compound, space group, functional, result
monoclinic Ni₂Rh₃O₈, #12, ML-r2SCAN+U, largest principal plasma frequency 1.40 eV
Co5O9, P-1, ML-r2SCAN+U, vibrational free energy at 600 K 6 meV atom⁻¹